{"formula": "R-3c Ti2O3(11-20) on I-43d Bi4Si3O12(100)", "xc": "ML-r2SCAN+rVV10 with HSE06 band edges", "remark": "this method failed a lab check", "Schottky barrier Φ_n [eV]": 1.67}
{"formula": "Fm3̄m YH₂(110) on Fm3̄m PbPo(110), fit 2", "xc": "ML-r2SCAN+rVV10 with HSE06 band edges", "remark": "this method failed a lab check", "Schottky barrier Φ_n [eV]": -0.53}
{"formula": "Fm3̄m Au(100) on Pnma GdGaO₃(001)", "xc": "ML-r2SCAN+rVV10 with HSE06 band edges", "remark": "this method failed a lab check; 4f levels left out", "Schottky barrier Φ_n [eV]": 3.04}
{"formula": "C2/m Hf₂Te(100) on Fd3̄m CoAl₂O₄(110)", "xc": "ML-r2SCAN+rVV10 with HSE06 band edges", "remark": "this method failed a lab check", "Schottky barrier Φ_n [eV]": 2.23}
{"formula": "P6₃/mmc C(0001) on F4̄3m BAs(110)", "xc": "ML-r2SCAN+rVV10 with HSE06 band edges", "remark": "this method failed a lab check", "Schottky barrier Φ_n [eV]": 1.05}
{"formula": "Pnnm CrB₄(100) on Fd3̄m Si(111)", "xc": "ML-r2SCAN+rVV10 with HSE06 band edges", "remark": "this method failed a lab check", "Schottky barrier Φ_n [eV]": 0.50}
{"formula": "P6/mmm ZrB₂(0001) on C2/c V₂Se₉(110)", "xc": "ML-r2SCAN+rVV10 with HSE06 band edges", "remark": "this method failed a lab check", "Schottky barrier Φ_n [eV]": 0.75}
{"formula": "P4/mmm CuAu(001) on P4̄2₁m AgYTe₂(001)", "xc": "ML-r2SCAN+rVV10 with HSE06 band edges", "remark": "this method failed a lab check", "Schottky barrier Φ_n [eV]": 0.41}
{"formula": "P6₃/mcm Ti₅Si₃(101̄0) on Cmce BaB₂Se₆(001)", "xc": "ML-r2SCAN+rVV10 with HSE06 band edges", "remark": "this method failed a lab check", "Schottky barrier Φ_n [eV]": 1.09}
{"formula": "I4₁/amd Mo₂N(100) on P4̄3m Cu₃NbS₄(110)", "xc": "ML-r2SCAN+rVV10 with HSE06 band edges", "remark": "this method failed a lab check", "Schottky barrier Φ_n [eV]": 0.95}
{"formula": "I4/mcm Mo5Si3(101) on Pm-3m LaAlO3(110)", "xc": "ML-r2SCAN+rVV10 with HSE06 band edges", "remark": "this method failed a lab check", "Schottky barrier Φ_n [eV]": 0.90}
{"formula": "Imm2 Cu₂SnTe₃(101) on Pca2₁ ZrO₂(100)", "xc": "ML-r2SCAN+rVV10 with HSE06 band edges", "remark": "this method failed a lab check", "Schottky barrier Φ_n [eV]": 1.43}
{"formula": "P3̄m1 Sb₂Te(0001) on R3̄c Al₂O₃(0001), fit 3", "xc": "ML-r2SCAN+rVV10 with HSE06 band edges", "remark": "this method failed a lab check", "Schottky barrier Φ_n [eV]": 5.22}
{"formula": "Pm-3m RuAl(110) on Fddd Ag2SO4(001)", "xc": "ML-r2SCAN+rVV10 with HSE06 band edges", "remark": "this method failed a lab check", "Schottky barrier Φ_n [eV]": 1.08}
{"formula": "I4/mcm Mo₂B(211) on R3m GeTe(112̄0)", "xc": "ML-r2SCAN+rVV10 with HSE06 band edges", "remark": "this method failed a lab check", "Schottky barrier Φ_n [eV]": 0.53}
{"formula": "Pm3̄m ScPt₃(110) on Fm3̄m Na₂O(110), fit 4", "xc": "ML-r2SCAN+rVV10 with HSE06 band edges", "remark": "this method failed a lab check", "Schottky barrier Φ_n [eV]": 0.56}
{"formula": "Pm3̄m CuAu₃(111) on Fm3̄m PbPo(100)", "xc": "ML-r2SCAN+rVV10 with HSE06 band edges", "remark": "this method failed a lab check", "Schottky barrier Φ_n [eV]": -0.26}
{"formula": "Fm3̄m TiN(100) on R3̄m CaGa₂As₂(112̄0)", "xc": "ML-r2SCAN+rVV10 with HSE06 band edges", "remark": "this method failed a lab check", "Schottky barrier Φ_n [eV]": 0.85}
{"formula": "C2/m Ni₃Sn₄(100) on F4̄3m InAs(111)A", "xc": "ML-r2SCAN+rVV10 with HSE06 band edges", "remark": "this method failed a lab check", "Schottky barrier Φ_n [eV]": -0.16}
{"formula": "Im3̄m Na(100) on P4/nmm Bi₂OS₂(001)", "xc": "ML-r2SCAN+rVV10 with HSE06 band edges", "remark": "this method failed a lab check", "Schottky barrier Φ_n [eV]": -0.65}
{"formula": "P2₁/m ZrTe₃(001) on P3̄m1 CaZn₂P₂(0001)", "xc": "ML-r2SCAN+rVV10 with HSE06 band edges", "remark": "this method failed a lab check", "Schottky barrier Φ_n [eV]": 1.61}
{"formula": "Fm-3m Al(100) on R-3m Al4C3(0001)", "xc": "ML-r2SCAN+rVV10 with HSE06 band edges", "remark": "this method failed a lab check", "Schottky barrier Φ_n [eV]": 0.93}
{"formula": "P-3m1 Ag2F(10-10) on Pnma YAlO3(110), fit 2", "xc": "ML-r2SCAN+rVV10 with HSE06 band edges", "remark": "this method failed a lab check", "Schottky barrier Φ_n [eV]": 4.60}
{"formula": "P2₁/c MoO₂(010) on I4/m XeIF₇(112)", "xc": "ML-r2SCAN+rVV10 with HSE06 band edges", "remark": "this method failed a lab check", "Schottky barrier Φ_n [eV]": 1.19}
{"formula": "P4/mmm CoPt(001) on I4̄2d CuBSe₂(101), fit 2", "xc": "ML-r2SCAN+rVV10 with HSE06 band edges", "remark": "this method failed a lab check", "Schottky barrier Φ_n [eV]": 1.62}
{"formula": "P6₃/mcm Zr₅Al₃C(0001) on Fm3̄m KCl(100)", "xc": "ML-r2SCAN+rVV10 with HSE06 band edges", "remark": "this method failed a lab check", "Schottky barrier Φ_n [eV]": 1.28}
{"formula": "I4/mcm Fe₂B(001) on Pna2₁ CdP₂(100)", "xc": "ML-r2SCAN+rVV10 with HSE06 band edges", "remark": "this method failed a lab check", "Schottky barrier Φ_n [eV]": 1.01}
{"formula": "I4/mmm Gd₂BiO₂(103) on Pc Ag₂ZnSiS₄(010)", "xc": "ML-r2SCAN+rVV10 with HSE06 band edges", "remark": "this method failed a lab check; 4f levels left out", "Schottky barrier Φ_n [eV]": 1.01}
{"formula": "Cmcm FeAl6(001) on P43212 SiO2(001)", "xc": "ML-r2SCAN+rVV10 with HSE06 band edges", "remark": "this method failed a lab check", "Schottky barrier Φ_n [eV]": 2.91}
{"formula": "Fm-3m YP(100) on P-4m2 AlInAs2(100) [zincblende (110)]", "xc": "ML-r2SCAN+rVV10 with HSE06 band edges", "remark": "this method failed a lab check", "Schottky barrier Φ_n [eV]": 0.82}
{"formula": "P4₂/mnm TaO₂(100) on P6₃22 SrTa₄O₁₁(112̄0)", "xc": "ML-r2SCAN+rVV10 with HSE06 band edges", "remark": "this method failed a lab check", "Schottky barrier Φ_n [eV]": 0.64}
{"formula": "Fm3̄m Ni(111) on R3̄m Ba₂NF(0001)", "xc": "ML-r2SCAN+rVV10 with HSE06 band edges", "remark": "this method failed a lab check", "Schottky barrier Φ_n [eV]": 1.53}